Ru2La2Ge(11-2) (C2/c) | ML-RPBE | C adsorption energy (RPBE) 1.89 eV
SiO2/HfO2 (amorphous, oxide dipole layer with Rb/Gd = 75/25) | ML-r²SCAN (remark: a learned potential made the glass; this method failed a lab check; the HfO2 is largely crystalline) | threshold-voltage change (ΔV_TH) -1.721 V
Ca3Mg2Cr5In5Se20 (Imma) | ML-r²SCAN | formation energy from the elements -1.07 eV/atom
amorphous Te63P32Nb5 | ML-r²SCAN (remark: a learned potential made the glass) | mass density 5.03 g/cm³
Ti3OP (C2/m) | ML-r²SCAN | shear modulus 89 GPa
Sr3SiO (Imma), Sr migration by the interstitial mechanism, charge: 2, path: the easiest | ML-r²SCAN on a learned potential's paths | barrier height for migration 0.12 eV
In0.5625Al0.125Ga0.3125P/In0.4375Al0.5625As on GaAs0.875P0.125(001) | ML-HSE06+SOC (remark: this method failed a lab check) | conduction band offset (second layer relative to the first layer) -0.04 eV
Zr2La2N3(201) (C2/m) | ML-r²SCAN | work function φ 2.76 eV